Values estimated by a neural network for materials that may not exist

Calculations on a (11-20) slab of Cu2Mg13Se14 (space group No. 160) with ML-r²SCAN+rVV10 yield an ionization potential (IP) of 5.14 eV. With ML-r²SCAN+U+rVV10, we obtain for a (001) slab of C12H21NO2 (space group No. 2) an ionization potential (IP) of 4.90 eV. With ML-r²SCAN+rVV10, we obtain for a (0001) slab of Cs3OAt (space group No. 194) an ionization potential (IP) of 3.00 eV. Calculations on the (0001) surface of Li3ScO3 (space group R-3) with ML-r²SCAN+rVV10 yield an ionization potential (IP) of 4.15 eV.